Machine-learning estimates, not calculations

{"formula": "interface between Ir(001) and YB-terminated YB2(11−21)", "xc": "surrogate r²SCAN+rVV10", "remark": "this method has passed no lab check, and failed one on pairs that react", "work of separation [J/m²]": 5.07}
{"formula": "La(001) on TaN-ended Ta2N(11−21) (ε-Fe2N structure)", "xc": "surrogate r²SCAN+rVV10", "remark": "this method has passed no lab check, and failed one on pairs that react", "work of separation [J/m²]": 2.52}
{"formula": "GaAs(110)/KLaTe2(11-20)", "xc": "surrogate r²SCAN+rVV10", "work of separation [J/m²]": 0.46}
{"formula": "NdCd(110)/SrPd5(0001)", "xc": "surrogate r²SCAN+rVV10", "work of separation [J/m²]": 3.63}
{"formula": "TaN(11-20) [P-62m]/FeF2(101)", "xc": "surrogate r²SCAN+rVV10", "remark": "this method failed a lab check: work of separation", "work of separation [J/m²]": 1.6}
{"formula": "P-6m2 MoP(10-10) on Pm-3n Mo3Si(100)", "xc": "surrogate r²SCAN+rVV10", "work of separation [J/m²]": 3.65}
{"formula": "Fm-3m Al(100) on Pa-3 RuSe2(100)", "xc": "surrogate r²SCAN+rVV10", "remark": "this method failed a lab check: work of separation", "work of separation [J/m²]": 1.47}
{"formula": "MoP(10-11)/TiO(201)", "xc": "surrogate r²SCAN+rVV10", "work of separation [J/m²]": 2.75}
{"formula": "PbO(100)/SnNb2O6(100)", "xc": "surrogate r²SCAN+rVV10", "work of separation [J/m²]": 0.3}
{"formula": "interface between Tl(0001) and InTaO4(010)", "xc": "surrogate r²SCAN+rVV10", "remark": "this method failed a lab check: a work of adhesion's change between two substrates", "work of separation [J/m²]": 0.71}
{"formula": "P63/mmc Nb2GaC(0001) on Fd-3m LiGa(111)", "xc": "surrogate r²SCAN+rVV10", "work of separation [J/m²]": 2.28}
{"formula": "I-42d CdSnAs2(110) on Pnma ThSe2(101)", "xc": "surrogate r²SCAN+rVV10", "work of separation [J/m²]": 0.63}
{"formula": "YZn(100)/ThTe(111)", "xc": "surrogate r²SCAN+rVV10", "work of separation [J/m²]": 2.15}
{"formula": "ThP(100)/As2Se3(010)", "xc": "surrogate r²SCAN+rVV10", "remark": "this method failed a lab check: work of separation", "work of separation [J/m²]": 0.8}
{"formula": "TiRu(110)/CoGe2(110)", "xc": "surrogate r²SCAN+rVV10", "work of separation [J/m²]": 3.97}
{"formula": "Cmcm LaRh(010) on P-4m2 HgCdTe2(001) [zincblende (100)]", "xc": "surrogate r²SCAN+rVV10", "remark": "this method failed a lab check: work of separation", "work of separation [J/m²]": 1.63}